Estimates from a network trained on simulations for real and hypothetical materials

When Y<sub>3</sub>Ga<sub>2</sub>C in P6<sub>3</sub>mc, no. 186 is calculated with ML-r²SCAN, the wavelength at the reflectance minimum is 457 nm.

We ran ML-r²SCAN on Ta<sub>3</sub>Co<sub>8</sub>Al in I-42d, no. 122 and found that its wavelength at the reflectance minimum is 501 nm.